Within ML-r2SCAN, amorphous Mo₃Co₂ (remark: a learned potential made the glass) is found to have a mass density of 9.84 g cm⁻³.